These notes report only estimates from a machine-learned model of what the named methods would give, not calculations or measurements. Some random noise has been added.

For the relaxed work of adhesion for the chromium(110)-on-lithium tantalate (10-10) interface carrying 6.4 atoms/nm² of O (remark: this method failed a lab check: a work of adhesion's change between two substrates), the surrogate r²SCAN+rVV10 value is about 1.3 J/m².
The table lists the surrogate r2SCAN meta-GGA relaxed work of separation (cost per unit area of detaching the film, with the impurity on the more favourable face) for the scandium(0001)/disilicon dinitride oxide (110) boundary decorated with 1.30 ML of N (remark: not checked against measurements) as 1.8 J/m².
The work of separation (relaxed separated slabs minus the joined interface, per unit area, with the impurity on its preferred side) obtained with surrogate r2SCAN meta-GGA for the CuZn(110)/rock salt-structured tantalum nitride (001) boundary decorated with 10.4 atoms/nm² of Al (remark: not checked against measurements) is 1.9 J/m².
The surrogate r²SCAN+rVV10 relaxed film-substrate work of separation for the molybdenum(110)/lanthanum oxyorthosilicate (-101) boundary decorated with an amount of O equivalent to 0.90 ML (remark: this method failed a lab check: a work of adhesion's change between two substrates) is 0.6 J/m².
Result for tungsten disilicide (001) covered first with 12.7 atoms/nm² of B and then with tin(100) (remark: not checked against measurements), surrogate r2SCAN meta-GGA level, interfacial work of separation (both surfaces relaxed, impurity retained by the one that binds it more strongly): 0.6 J/m².
For a film of chromium(110) on yttrium orthosilicate (001) with 0.17 ML of Al at the interface (remark: not checked against measurements), the relaxed separation work (lower of the values for leaving the impurity on the film or on the substrate) expected from surrogate r2SCAN meta-GGA is about 2.08 J/m².
For antimony(0001) bonded to ditungsten carbide (111) with B impurities at 1.0e15 cm⁻² in between (remark: this method has passed no lab check, and failed one on pairs that react), surrogate r²SCAN+rVV10 gives the relaxed work of separation (impurity left on the energetically preferred surface) as 1.5 J/m².
The predicted work of separation (relaxed separated slabs minus the joined interface, per unit area, with the impurity on its preferred side) for the platinum(001)/Pd-terminated PdCoO₂(0001) boundary decorated with C at an areal density of 3.6 nm^-2 (remark: this method has passed no lab check, and failed one on pairs that react), using surrogate r²SCAN+rVV10, is 4.4 J/m².
Question: For tungsten(110) in contact with lanthanum aluminate (10-14) across an interface containing 12.3 atoms of Mn per square nanometre (remark: this method failed a lab check: a work of adhesion's change between two substrates), what is the relaxed work of adhesion in surrogate r²SCAN+rVV10? Answer: 2.7 J/m².
Surrogate r²SCAN+rVV10 puts the impurity-modified work of separation for ditungsten boride (101) coated with AgMg(110), with 12.3 atoms/nm² of B at the boundary (remark: this method has passed no lab check, and failed one on pairs that react) at about 2.30 J/m².
Evaluating the work of separation after relaxation for a film of gold(111) on nickel disilicide (110) with Cl at a dose of 1.3e15 cm^-2 at the interface (remark: not checked against measurements) with surrogate r2SCAN meta-GGA gives 0.6 J/m².
For the copper(001)/baddeleyite-structured hafnium oxide (-111) boundary decorated with S impurities at 5.7e14 cm⁻² (remark: this method failed a lab check: a work of adhesion's change between two substrates), the surrogate r²SCAN+rVV10 relaxed work of separation (cost per unit area of detaching the film, with the impurity on the more favourable face) is about 0.41 J/m².
With the surrogate r²SCAN+rVV10 functional, the relaxed work of separation (cost per unit area of detaching the film, with the impurity on the more favourable face) for the tungsten(110)/B-terminated hafnium diboride (0001) boundary decorated with Mg impurities at 8.2e14 cm⁻² (remark: this method has passed no lab check, and failed one on pairs that react) works out to about 2.7 J/m².
Turning to ε-TaN-structured tantalum nitride (10-11) coated with silver(111), with 7.2e14 C atoms per square centimetre at the boundary (remark: this method has passed no lab check, and failed one on pairs that react), the surrogate r²SCAN+rVV10 relaxed film-substrate work of separation amounts to 1.5 J/m².
We consider titanium nitride (001) on Ti-terminated titanium diboride (0001) with O at a coverage of 0.18 ML between them (remark: not checked against measurements), for which the surrogate r2SCAN meta-GGA relaxed work of separation (cost per unit area of detaching the film, with the impurity on the more favourable face) is 1.3 J/m².
In the surrogate r²SCAN+rVV10 description of silver(001) deposited over 4.0 Ti atoms per square nanometre on niobium pentoxide (111) (remark: this method failed a lab check: a work of adhesion's change between two substrates), the relaxed work of separation is 0.9 J/m².
Result for molybdenum(110)/lanthanum oxyorthosilicate (100) with B at an areal density of 10.5 nm^-2 between film and substrate (remark: not checked against measurements), surrogate r2SCAN meta-GGA level, work of adhesion (energy per area to part the interface into relaxed surfaces, leaving the impurity where the energy is lower): 1.2 J/m².
